# Learned estimates of DFT results for real and hypothetical materials (not calculations)

Task: estimate the ML-r2SCAN with HSE06 band edges result for v_Si in BeSiAs2 [I-42d, no. 122] (optimal growth conditions for forming the defect) (remark: further charges may be stable).
Answer: defect formation energy at mid-gap 2.39 eV

Task: estimate the ML-r2SCAN with HSE06 band edges result for Rh vacancy in B2RhAlO6 [P21/c] (in the growth that favours it most) (remark: further charges may be stable).
Answer: defect formation energy at mid-gap 3.02 eV

Q: What does ML-r2SCAN+rVV10 with HSE06 band edges give for Li_Ca in Ba4Ca2PN3 [Ibam, no. 72] (optimal growth conditions for forming the defect) (remark: further charges may be stable)?
A: The defect formation energy at mid-gap is 0.79 eV.

Task: estimate the ML-r2SCAN with HSE06 band edges result for Pb_Bi in YPdBi [F-43m, no. 216] (optimal growth conditions for forming the defect) (remark: further charges may be stable).
Answer: defect formation energy at mid-gap -0.31 eV

Q: What does ML-r2SCAN with HSE06 band edges give for C on As's site in MgSiAs2 [I-42d] (in the growth that favours it most) (remark: further charges may be stable)?
A: The defect formation energy at mid-gap is 2.15 eV.

Q: What does ML-r2SCAN with HSE06 band edges give for P on Si's site in Mg2SiO4 [Cmc21] (in the growth that favours it most) (remark: further charges may be stable)?
A: The defect formation energy at mid-gap is 1.75 eV.

Task: estimate the ML-r2SCAN+rVV10 with HSE06 band edges result for In_Ge in Ba2GeTe2Se2 [P2_1/m, no. 11] (optimal growth conditions for forming the defect) (remark: further charges may be stable).
Answer: defect formation energy at mid-gap 0.21 eV

Task: estimate the ML model of the study of a defect (r2SCAN, against HSE06's band edges, with one trapped carrier's self-interaction removed) result for Cu on Mg's site in Mg3BN3 [P4/mmm] (remark: further charges may be stable).
Answer: defect formation energy E_f (E_F at midgap, most favorable chemical potentials) 1.27 eV